Neural-network predictions for known or invented materials (not simulated directly).

[ML-r²SCAN] Al-Hf-Zr-O glass (cation ratio Al:Hf:Zr = 39:31:30) (remark: a learned potential made the glass): static dielectric constant = 16.6
[ML-r2SCAN+rVV10] amorphous Sn43Zr41W16 oxide (remark: a learned potential made the glass): Young's modulus = 111 GPa
[ML-r²SCAN] U12O32Hf (space group Amm2): predicted band gap = 0.48 eV
[ML-HSE06 with spin–orbit coupling] InAlP (In content 87.5%)/In0.1875Al0.8125As0.1875Sb0.8125 heterojunction (substrate: GaSb(110)) (remark: this method failed a lab check): electron barrier from the first layer into the second = 1.03 eV
[ML-r²SCAN] GeRh2Cd (space group Fm-3m), (331) surface: work function = 4.45 eV
[ML-r2SCAN+rVV10] BaGa2Te2Se2 (space group Cccm), at 300 K: isotopically pure lattice thermal conductivity = 1.70 W/(m K)
[ML-r²SCAN] BaSc10S12 (space group P-3): bulk modulus = 85 GPa
[ML-r2SCAN+rVV10] amorphous Pb47Ga36Te17 (remark: a learned potential made the glass): formation energy = -0.03 eV/atom